Output of a DFT surrogate (not first-principles results).

Within ML-r2SCAN, Nd2 O1 Se2 in P2₁/c is found to have a C12 of 56 GPa.